Machine-learning estimates, not calculations

Formula & Method & Remark & Interface separation energy [J/m2] \\
\hline
orthorhombic NiSi (001) on cubic SrO (100) & ML-r2SCAN+rVV10 & this method failed a lab check: work of separation & 1.25 \\
hexagonal YCu5 (10-10) on bcc Mo (100) & ML-r2SCAN+rVV10 & - & 3.86 \\
Cmcm VB(010) on Cmce CoGe2(111) & ML-r2SCAN+rVV10 & - & 3.61 \\
fcc Al (110) on hexagonal Ni3N (0001) & ML-r2SCAN+rVV10 & - & 3.77 \\
cubic Fe (110) on cubic GaP (110) & ML-r2SCAN+rVV10 & this method failed a lab check: work of separation & 2.49 \\
Pm-3n Nb3Au(100) on F-43m ZnSe(110) & ML-r2SCAN+rVV10 & this method failed a lab check: work of separation & 1.91 \\
bcc Na (100) on tetragonal BaHI (001) & ML-r2SCAN+rVV10 & this method failed a lab check: work of separation & 0.15 \\
B2 ErMg (100) on body-centered tetragonal In (101) & ML-r2SCAN+rVV10 & - & 2.31 \\
β-W (110) on β-KBiS2 (10-14) & ML-r2SCAN+rVV10 & this method failed a lab check: work of separation & 2.96 \\
hexagonal Ti5Si3 (10-11) on orthorhombic Ti3B4 (001) & ML-r2SCAN+rVV10 & - & 3.66 \\
tetragonal WSi2 (110) on cubic TiIr3 (110) & ML-r2SCAN+rVV10 & - & 5.17 \\
P-3m1 PtSe2(0001) on Ccce AuSn4(001) & ML-r2SCAN+rVV10 & - & 0.5 \\
cubic BaNbO3 (100) on tetragonal CrO2 (100) & ML-r2SCAN+rVV10 & - & 2.28 \\
Cmcm V2B3(010) on I-42d AgGaSe2(101) & ML-r2SCAN+rVV10 & this method failed a lab check: work of separation & 2.13 \\
Pnnm Pd2B(110) on Pm-3m HfRu(110) & ML-r2SCAN+rVV10 & - & 3.57 \\
P63/mmc PtSn(10-11) on P-6m2 NbN(10-12) & ML-r2SCAN+rVV10 & - & 3.74 \\